Crystal & Functional & Remark & Estimated Tauc gap [eV] \\
\hline
71.9SiO$_2$–19.8Al$_2$O$_3$–8.4MgO glass (mol%) & ML-r2SCAN with HSE06's shift & a learned potential made the glass; this method failed a lab check & 6.4 \\
81.7TeO$_2$–13Ta$_2$O$_5$–5.3Bi$_2$O$_3$ glass (mol%) & ML-r2SCAN with HSE06's shift & a learned potential made the glass; this method failed a lab check & 3.7 \\
Ge$_{44}$Te$_{32}$As$_{24}$ glass & ML-r2SCAN with HSE06's shift & a learned potential made the glass; this method failed a lab check & 0.4 \\
Ga$_{16}$Sb$_4$S$_{80}$ glass & ML-r2SCAN with HSE06's shift & a learned potential made the glass; this method failed a lab check & 1.8 \\
Ag$_{20}$Se$_{42}$S$_{38}$ glass & ML-r2SCAN with HSE06's shift & a learned potential made the glass; this method failed a lab check & 0.8 \\
71WO$_3$–29La$_2$O$_3$ glass (mol%) & ML-r2SCAN with HSE06's shift & a learned potential made the glass; this method failed a lab check & 4.4 \\
87.8GeO$_2$–5.8Bi$_2$O$_3$–6.3SiO$_2$ glass (mol%) & ML-r2SCAN with HSE06's shift & a learned potential made the glass; this method failed a lab check & 4.8 \\
Mg$_{0.47}$Si$_{0.46}$Li$_{0.07}$O$_{0.57}$N$_{0.57}$ glass & ML-r2SCAN with HSE06's shift & a learned potential made the glass; this method failed a lab check & 4.5 \\
amorphous Sn50Se50 oxide & ML-r2SCAN with HSE06's shift & a learned potential made the glass; this method failed a lab check & 3.4 \\
68TeO$_2$–19BaO–13WO$_3$ glass (mol%) & ML-r2SCAN with HSE06's shift & a learned potential made the glass; this method failed a lab check & 3.7 \\
As$_{39}$Se$_{24}$S$_{37}$ glass & ML-r2SCAN with HSE06's shift & a learned potential made the glass; this method failed a lab check & 1.8 \\
Ge$_{26}$S$_{60}$Te$_{14}$ glass & ML-r2SCAN with HSE06's shift & a learned potential made the glass; this method failed a lab check & 1.7 \\
non-crystalline Sn$_{28}$Ag$_{31}$Zn$_{41}$ & ML-r2SCAN with HSE06's shift & a learned potential made the glass; this method failed a lab check & 1.3 \\
Ge$_{30}$Se$_{44}$S$_{26}$ glass & ML-r2SCAN with HSE06's shift & a learned potential made the glass; this method failed a lab check & 1.8 \\
32.4In$_2$O$_3$–34.5PbO–11.5B$_2$O$_3$–21.6MgO glass (mol%) & ML-r2SCAN with HSE06's shift & a learned potential made the glass; this method failed a lab check & 2.9 \\
Sb$_{37}$As$_5$Se$_{58}$ glass & ML-r2SCAN with HSE06's shift & a learned potential made the glass; this method failed a lab check & 1.3 \\
Al$_{0.9}$Sc$_{0.1}$O$_{0.6}$N$_{0.6}$ glass & ML-r2SCAN with HSE06's shift & a learned potential made the glass; this method failed a lab check & 4.3 \\
amorphous Hf78Al17Fe5 oxide & ML-r2SCAN with HSE06's shift & a learned potential made the glass; this method failed a lab check & 4.9 \\
amorphous Cu56B44 oxide & ML-r2SCAN with HSE06's shift & a learned potential made the glass; this method failed a lab check & 3.9 \\
amorphous Sb26La15Se59 & ML-r2SCAN with HSE06's shift & a learned potential made the glass; this method failed a lab check & 1.6 \\
51.8MgO–44.6HfO$_2$–3.6La$_2$O$_3$ glass (mol%) & ML-r2SCAN with HSE06's shift & a learned potential made the glass; this method failed a lab check & 5.6 \\
66.7La$_2$O$_3$–18.3ZrO$_2$–15HfO$_2$ glass (mol%) & ML-r2SCAN with HSE06's shift & a learned potential made the glass; this method failed a lab check & 5.1 \\
As$_{24}$Ge$_8$Te$_{68}$ glass & ML-r2SCAN with HSE06's shift & a learned potential made the glass; this method failed a lab check & 0.7 \\
amorphous Ge11Se40Te49 & ML-r2SCAN with HSE06's shift & a learned potential made the glass; this method failed a lab check & 0.8 \\
Nb$_{39}$S$_{49}$Te$_9$Se$_3$ glass & ML-r2SCAN with HSE06's shift & a learned potential made the glass; this method failed a lab check & 2.0 \\
Ge$_{43}$Sb$_{14}$As$_{18}$Se$_{25}$ glass & ML-r2SCAN with HSE06's shift & a learned potential made the glass; this method failed a lab check & 0.5 \\
amorphous Hf83Zr12La5 oxide & ML-r2SCAN with HSE06's shift & a learned potential made the glass; this method failed a lab check & 5.4 \\
La$_{0.63}$Hf$_{0.37}$O$_{1.064}$N$_{0.414}$ glass & ML-r2SCAN with HSE06's shift & a learned potential made the glass; this method failed a lab check & 3.4 \\
amorphous Si98Ca2 oxide & ML-r2SCAN with HSE06's shift & a learned potential made the glass; this method failed a lab check & 7.8 \\
Si$_{0.66}$Zr$_{0.34}$O$_{0.918}$N$_{0.721}$ glass & ML-r2SCAN with HSE06's shift & a learned potential made the glass; this method failed a lab check & 3.8 \\
17Ta$_2$O$_5$–29.2HfO$_2$–28.1ZrO$_2$–25.7SiO$_2$ glass (mol%) & ML-r2SCAN with HSE06's shift & a learned potential made the glass; this method failed a lab check & 5.0 \\
32.5K$_2$O–25.2B$_2$O$_3$–37.4SiO$_2$–4.9Al$_2$O$_3$ glass (mol%) & ML-r2SCAN with HSE06's shift & a learned potential made the glass; this method failed a lab check & 6.1 \\